A machine-learned model estimated all of the following values to approximate the stated functional; they are not calculations or measurements. Some random noise has been added.

According to ML-HSE06, the complex binding energy (sum of the two neutral formation energies minus that of the neutral pair) for the centre in Hf0.5Zr0.5O2 in hafnia's polar orthorhombic form, with Hf and Zr in alternate (001) planes resulting from the capture of Au at an interstitial site by a vacant Hf site equals about 7.6 eV.
ML-HSE06 puts the defect binding energy (pair and separate parts all uncharged, positive means bound) for an interstitial vanadium atom directly beside an interstitial Ru atom in SiC (P63mc) at 2.4 eV.
For a pair of adjacent defects in zinc-blende GaAs comprising an interstitial Al atom and a single Ga vacancy, the pair dissociation energy (energy needed to split the neutral pair into isolated neutral defects) at the ML-HSE06 level of theory is 4.7 eV.
Based on ML-HSE06, the complex binding energy (sum of the two neutral formation energies minus that of the neutral pair) for an extra Zr atom between lattice sites and H at a site normally held by O on neighbouring sites in Si2N2O is estimated at 1.7 eV.
System: the Cu_i defect as a nearest neighbour of substitutional Mg on the B site in BAs (F-43m); functional: ML-HSE06; neutral complex binding energy: about 2.72 eV.
Checked the ML-HSE06 defect binding energy (pair and separate parts all uncharged, positive means bound) for an interstitial Mn atom adjacent to interstitial Co in SrTiO3 and got 0.82 eV.
Applied to Re substituting for Si directly beside the V_Si defect in Si3N4, ML-HSE06 gives the neutral-state binding energy as 4.4 eV.
The neutral complex binding energy for Sr on the Sc sublattice and substitutional Li on the Sc site side by side in bixbyite Sc2O3, according to ML-HSE06, is -0.3 eV.
Our ML-HSE06 estimate of the pairing energy (isolated neutral defects minus neutral pair, positive if bound) for La2O3 (P-3m1) containing a single Bi atom replacing La and Au substituting for La as nearest neighbours is 2.7 eV.
Our ML-HSE06 estimate of the neutral complex binding energy for Mo at an interstitial site immediately neighbouring an interstitial Nb atom in LaAlO3 is 2.5 eV.
Question: For the Sb_O substitutional defect adjacent to an interstitial Au atom in ZrSiO4 (remark: all defects neutral), what is the pairwise binding energy in ML-HSE06? Answer: 1.64 eV.
ML-HSE06 predicts the neutral binding energy (referenced to the two isolated neutral defects, positive if pairing is favoured) for Si substituting for Sr next to Cl at a site normally held by O in tetragonal SrTiO3 to be about 0.2 eV.
ML-HSE06 | an interstitial Hf atom and the Mn_Ga substitutional defect in adjacent positions in the In0.5Ga0.5As, with In and Ga in alternate (001) planes (the real alloy is mostly random) lattice | binding energy (energy released when two neutral defects form a neutral pair) | about 1.4 eV
For As substituting for Ga and one Zr atom in an interstitial position side by side in zinc-blende GaSb, the association energy (energy released on pairing, with all species neutral) at the ML-HSE06 level of theory is 0.8 eV.
In the case of LaAlO3 containing a single Cl atom replacing O and a single Ta interstitial as nearest neighbours, the binding energy (neutral pair relative to its separate neutral parts, positive if bound) from ML-HSE06 is -0.34 eV.
Applied to an interstitial H atom adjacent to one Pt atom in an interstitial position in zinc-blende ZnTe, ML-HSE06 gives the defect-pair binding energy (all species neutral, positive for attraction) as about 1.88 eV.
ML-HSE06 pair binding energy for Al2O3 (R-3c) containing one H atom in an interstitial position and Sr at a site normally held by Al as nearest neighbours (remark: all defects neutral): about 6.37 eV.
